Values estimated by a neural network for real and hypothetical materials (not calculations).

[ML-DFT-r2SCAN] Ba2RhBiN (P4/mmm) (remark: without LO-TO splitting): highest-frequency Γ mode without LO–TO splitting = 543 cm^-1
[ML-DFT-r2SCAN] CaMg6ZnCoRh (P4/mmm) (remark: without LO-TO splitting): highest-frequency Γ mode without LO–TO splitting = 329 cm^-1
[ML-PBE0] Na2GaSn(PO4)3 (Cc) (remark: without LO-TO splitting): highest-frequency Γ mode without LO–TO splitting = 1224 cm^-1
[ML-r2SCANh] BaSn(BSe3)2 (R-3) (remark: without LO-TO splitting): highest-frequency Γ mode without LO–TO splitting = 709 cm^-1
[ML-r2SCAN+rVV10] Sr2HgSbP (P21/m) (remark: without LO-TO splitting): highest-frequency Γ mode without LO–TO splitting = 322 cm^-1
[ML-DFT-r2SCAN] Sc3Ta3InB6Mo6 (R3m) (remark: without LO-TO splitting): highest-frequency Γ mode without LO–TO splitting = 623 cm^-1
[ML-DFT-r2SCAN] Y2HfS5 (Pnma) (remark: without LO-TO splitting): highest-frequency Γ mode without LO–TO splitting = 364 cm^-1
[ML-r2SCAN+rVV10] Li6VAsO8 (P21/c) (remark: without LO-TO splitting): highest-frequency Γ mode without LO–TO splitting = 880 cm^-1